Calculated results with some random noise added

approximate DFT-HSE06 run on β-Ga₂O₃ (C2/m), interstitial H atom adjacent to a vacant Ga site (remark: v_Ga–H_i can rearrange into a lower defect; v_Ga can rearrange into a lower defect) finished: binding energy (positive if they attract) (between neutral defects) = 4.13 eV
approximate DFT-HSE06 run on C (Fd-3m), B on C's site next to B on C's site finished: binding energy (positive if they attract) (B_C(-1) + B_C(-1) + h⁺ → B_C–B_C(-1)) = 0.54 eV
approximate DFT-HSE06 run on diamond-cubic Ge (Fd-3m), C on Ge's site next to S on Ge's site finished: binding energy (positive if they attract) (C_Ge(0) + S_Ge(0) → C_Ge–S_Ge(0)) = 1.12 eV
approximate DFT-HSE06 run on CaF₂ (Fm3̄m), interstitial H atom adjacent to an Y substitutional on Ca (remark: Y_Ca–H_i(+2) is lower with its parts further apart) finished: binding energy (positive if they attract) (Fermi level at mid-gap) = -0.53 eV
approximate DFT-HSE06 run on cubic ZnS, interstitial H atom adjacent to a vacant Zn site (remark: the host may rearrange around v_Zn–H_i(+1)) finished: binding energy (positive if they attract) (v_Zn(0) + H_i(+1) → v_Zn–H_i(+1)) = 1.49 eV
approximate DFT-HSE06 run on θ-Al2O3 (C2/m), Si on Al's site next to Si on Al's site finished: binding energy (positive if they attract) (Fermi level at the conduction band's bottom) = 1.49 eV
approximate DFT-HSE06 run on alpha-quartz SiO₂ (P3₂21), Hf substitutional on Si adjacent to a F substitutional on O finished: binding energy (positive if they attract) (F_O(-1) + Hf_Si(0) → F_O–Hf_Si(-1)) = 1.43 eV
approximate DFT-HSE06 run on HfO2 (Pca21), Ti on Hf's site next to interstitial H (remark: some electrons of Ti_Hf–H_i(-6) may be the host's own; Ti_Hf–H_i(-6) may not be converged) finished: binding energy (positive if they attract) (Ti_Hf(-2) + H_i(-1) + 3 e⁻ → Ti_Hf–H_i(-6)) = 0.27 eV